ML estimates for possibly hypothetical materials (not first-principles results):

1. ZrPt3 on Ge(110): ML-r²SCAN with HSE06 band edges (remark: this method failed a lab check) n-type barrier height 0.54 eV
2. Nb3Rh on AlN(0001): ML-r²SCAN with HSE06 band edges (remark: this method failed a lab check) n-type barrier height 2.70 eV
3. Mo2N contact to AlGaN2 (0001): ML-r²SCAN with HSE06 band edges (remark: this method failed a lab check) n-type barrier height 1.81 eV
4. NbIr contact to InP (100): ML-r²SCAN with HSE06 band edges (remark: this method failed a lab check) n-type barrier height 0.32 eV
5. TiB contact to diamond (111): ML-r²SCAN with HSE06 band edges (remark: this method failed a lab check) n-type barrier height 4.16 eV
6. VZn3 on CdSe(0001): ML-r²SCAN with HSE06 band edges (remark: this method failed a lab check) n-type barrier height -0.22 eV
7. PtGe2 contact to SiGe (100): ML-r²SCAN with HSE06 band edges (remark: this method failed a lab check) n-type barrier height 0.87 eV
8. Nb5Sb4 contact to AlAs (001): ML-r²SCAN with HSE06 band edges (remark: this method failed a lab check) n-type barrier height 0.88 eV